Crystal; Space group; Case; Functional; Remark; Result
TiCa4Si3Ge4O20; Cm, no. 8; -; ML-r²SCANh; -; predicted band gap E_g 4.70 eV
AlNdN; Cmcm, no. 63; neutral vacancy on the N sublattice, N-rich limit; ML-DFT (r2SCAN); -; E_form 3.30 eV
Ra2AgSbO6; I4/mmm; -; ML-DFT (r2SCAN); -; G 50 GPa
KTaO3/BiInO3 on AgNbO3(001); -; -; an ML model of a dielectric-dependent hybrid + spin-orbit coupling; this method failed a lab check; valence band discontinuity ΔE_v (positive if higher in KTaO3) -0.98 eV
Co3FeCr8PSO16; Pmc21, no. 26; -; ML-DFT (r2SCAN); -; bulk modulus B 174 GPa
Sc15VO24(10-14) surface; R-3, no. 148; -; ML-DFT (r2SCAN); -; ionisation energy 3.69 eV
film of amorphous La0.8Ba0.2O1.4 on GaN; -; -; ML-r²SCAN with hybrid band edges; "a learned potential made the glass; this method failed a lab check"; electron tunneling barrier 1.52 eV
Sc5TiRu6; Immm; -; ML-DFT (r2SCAN); -; predicted band gap E_g 0.00 eV
Ti3W; Fm-3m; -; ML-r²SCAN, quasi-harmonic to first order; -; α_V/3 at 300 K (r2SCAN) 8.3 ppm/°C
Al5La3O12(110) surface; Ia-3d, no. 230; -; ML-DFT (r2SCAN); -; ionisation energy 5.95 eV
hexagonal ZrB2(0001) on top of orthorhombic BaZnF4(110), coincidence cell 3; -; -; ML-r²SCAN+rVV10 with HSE06 band edges; this method failed a lab check; Schottky barrier to the conduction band 1.82 eV
W host with Mg solute at T = 500 K; -; -; ML-DFT (r2SCAN); -; intergranular segregation free energy -0.80 eV
SnHfS3(201) surface; Pnma, no. 62; from the bulk band edges; ML-hybrid DFT (HSE06); -; ionisation energy 5.68 eV
F-43m GaAs(110) on R3m KNO3(11-20); -; -; ML-r²SCAN+rVV10 with HSE06 band edges; -; valence band discontinuity ΔE_v (positive if higher in GaAs) 3.88 eV
ScPt3; Pm-3m; Pt and Sc on each other's sites, charge: 0; ML-DFT (r2SCAN); -; formation energy of a pair of neighbouring anti-site defects 3.01 eV
Cs2MgSnTe4; Cc; -; ML-hybrid DFT (HSE06); -; predicted band gap E_g 1.81 eV
Ga3CoY2; Cmcm, no. 63; -; ML-DFT (r2SCAN); -; ΔE_f -0.60 eV atom⁻¹
HfCeCs4Cl12; Cm, no. 8; -; ML-r²SCAN+rVV10; without LO-TO splitting; highest-frequency Γ mode without LO–TO splitting 322 cm^-1
CaLiP; Cm, no. 8; -; ML-r²SCANh; -; ΔE_f -1.16 eV atom⁻¹
Sc(0001) coating on WSi2(001) (molybdenum disilicide type); -; -; ML-r²SCAN+rVV10; this method failed a lab check; W_sep 4.13 J m-2
SnAl2MgN4; Pc, no. 7; -; ML-hybrid DFT (HSE06); -; predicted band gap E_g 3.60 eV
TaFeAs2Pt2Se; P21/m, no. 11; -; ML-DFT (r2SCAN); -; intraband plasma frequency 2.08 eV
amorphous Bi64Si36 oxynitride with 38% N; -; -; ML-r²SCAN+rVV10; a learned potential made the glass; density (d) 6.71 g/cc
cubic GaSb(111)A with a trigonal BaMg2P2(0001) overlayer; -; -; ML-r²SCAN+rVV10 with HSE06 band edges; -; valence band discontinuity ΔE_v (positive if higher in BaMg2P2) -1.13 eV
C11H12OS2(20-1) surface; P-1, no. 2; -; ML-DFT (r2SCAN); -; ionisation energy 4.84 eV
Sn5Zr2Ge3Te6S9; P-1, no. 2; -; ML-HSE06+D3; -; predicted band gap E_g 0.97 eV
Zn0.9375Cd0.0625S0.625Te0.375/HgCdS (Hg fraction 0.125) heterojunction, strained to GaAs (001); -; -; ML-HSE06 + spin-orbit coupling; this method failed a lab check; valence band discontinuity ΔE_v (positive if higher in Zn0.9375Cd0.0625S0.625Te0.375) 0.91 eV
amorphous As89C11 oxynitride with 78% N; -; -; ML-r²SCAN+rVV10; a learned potential made the glass; density (d) 4.23 g/cc
1L-SnSe2 on a 1T-TaSe2 electrode; -; -; ML-r²SCAN+rVV10 with HSE06 band edges; this method failed a lab check; Schottky barrier to the conduction band 0.21 eV
dicalcium diphosphate; P-1, no. 2; -; ML-r²SCAN+rVV10; -; G 42.3 GPa
LiBC; P63/mmc; -; ML-DFT (r2SCAN); -; clamped-ion permittivity ε_∞ computed with the r2SCAN functional 10.3
ordered Mg0.5Cd0.5Nb2O6; Cmmm, no. 65; -; ML-hybrid DFT (HSE06); -; ΔE_f -2.58 eV atom⁻¹